## Gd4InAgTe4Mo2O22 (space group C2/c, #15)
ML-r²SCAN results
remark: without LO-TO splitting
ω_max(Γ): 889 cm^-1

## Na2NiSe2 (space group Cmc21, #36)
ML-r²SCAN results
remark: without LO-TO splitting
ω_max(Γ): 270 cm^-1

## AgSmTe2 (space group R-3m, #166)
ML-r2SCAN+rVV10 results
remark: without LO-TO splitting
ω_max(Γ): 142 cm^-1

## LaSc3O6 (space group P63/m, #176)
ML-HSE results
remark: without LO-TO splitting
ω_max(Γ): 697 cm^-1

## HgAsSb (space group Pna21)
ML-r2SCANh results
remark: without LO-TO splitting
ω_max(Γ): 214 cm^-1

## Y3InGa2P6 (space group P1, #1)
ML-HSEsol results
remark: without LO-TO splitting
ω_max(Γ): 367 cm^-1

## ScV2O6 (space group Cm, #8)
ML-r2SCAN+U results
remark: without LO-TO splitting
ω_max(Γ): 922 cm^-1

## ordered SiTe1.5S0.5 (space group P-3m1, #164)
ML-r2SCAN+rVV10 results
remark: without LO-TO splitting
ω_max(Γ): 442 cm^-1

## Nb2GaSnSbPt (space group I-42d, #122)
ML-r²SCAN results
remark: without LO-TO splitting
ω_max(Γ): 243 cm^-1

## CdHgH20C12O4 (space group P21/c, #14)
ML-HSE results
remark: without LO-TO splitting
ω_max(Γ): 3199 cm^-1

## Li8NpO6 (space group R-3, #148)
ML-r²SCAN results
remark: without LO-TO splitting
ω_max(Γ): 664 cm^-1

## AgMn2InS4 (space group I-42m, #121)
ML-r²SCAN results
remark: without LO-TO splitting
ω_max(Γ): 317 cm^-1